Values estimated by a neural network for real and hypothetical materials.

[ML-r²SCAN+rVV10 with HSE06 band edges] CoAl(110)–ZrO2(101) (tetragonal zirconia type) interface: n-type Schottky barrier height = 1.7 eV
[ML-r²SCAN+rVV10 with HSE06 band edges] Ir(001)–rock salt-type CaO(110) interface: n-type Schottky barrier height = 2.5 eV
[ML-r²SCAN+rVV10 with HSE06 band edges] CuAu(101) on ZnO(11−20) (wurtzite structure): n-type Schottky barrier height = 0.4 eV
[ML-r²SCAN+rVV10 with HSE06 band edges] Mo(110)–ZrO2(110) (polar orthorhombic hafnia type) interface: n-type Schottky barrier height = 1.6 eV